Estimated by a model fitted to DFT

O occupying one C site adjacent to a single Se atom replacing C in 3C-SiC was studied in ML-HSE06 (remark: shallow levels aren't counted), where its location of ε(+4/+2) above the valence band edge equals 0.7 eV.